This document contains no calculations or measurements, only machine-learned estimates of what each named method would give. Some random noise has been added.

At the estimated HSE06 level, the attachment energy (one extra neutral interstitial joining a neutral cluster, positive if bound) for Cl at an interstitial site added to a cluster of three Mg substituted next to a vacancy in Si is 4.4 eV.
This section concerns the S_Si substitutional defect in the first coordination shell of one Mo atom in place of a host Si atom in Si, whose binding energy (neutral pair relative to its separate neutral parts, positive if bound) in estimated HSE06 is 2.15 eV.
Estimated HSE06 | the Ru_i defect as a nearest neighbour of one Cu atom in place of a host Si atom in SiGe | neutral binding energy (referenced to the two isolated neutral defects, positive if pairing is favoured) | 1.7 eV
As for a vacancy whose nearest neighbours include one Sb and two Zn in Si (remark: all defects neutral), the total cluster binding energy with estimated HSE06 comes out at 5.75 eV.
According to estimated HSE06, the neutral complex binding energy for the nearest-neighbour configuration of the F_i defect and the Hf_i defect in Ge (Fd-3m) equals 1.7 eV.
For Ge containing one Na atom in an interstitial position attached to a vacancy whose nearest neighbours include one C (remark: all defects neutral), the estimated HSE06 interstitial trapping energy is 2.6 eV.
Our estimated HSE06 estimate of the interstitial trapping energy (energy before capture minus energy after, neutral charge states throughout) for Zn at an interstitial site added to a vacant site bordered by two Te in substitutional positions in Ge is 2.90 eV.
The entry for a cluster of three In substituted next to a vacancy in Si after capturing an extra Ti atom between lattice sites records the estimated HSE06 trapping energy (energy released when the neutral cluster binds one more neutral interstitial) as 1.20 eV.
Within estimated HSE06, the overall cluster binding energy (all species neutral, positive when more stable than the fully separated parts) for a vacant site bordered by two Be in substitutional positions in silicon comes to 3.4 eV.
Q: What is the estimated HSE06 binding energy (energy released when two neutral defects form a neutral pair) for the 1NN complex of the Na-on-Si substitution with a single Mn interstitial in silicon? A: 2.4 eV.
Applied to an extra B atom between lattice sites attached to the AlV cluster in germanium (remark: all defects neutral), estimated HSE06 gives the interstitial-to-cluster binding energy as about 4.8 eV.
Entry for substitutional Hf on the Ge site and Fe at an interstitial site on neighbouring sites in germanium: estimated HSE06 complex binding energy (sum of the two neutral formation energies minus that of the neutral pair) = about 1.0 eV.
At the estimated HSE06 level, the attachment energy (one extra neutral interstitial joining a neutral cluster, positive if bound) for a vacant site bordered by four C in substitutional positions in Ge (Fd-3m) with an interstitial O atom attached is 2.02 eV.
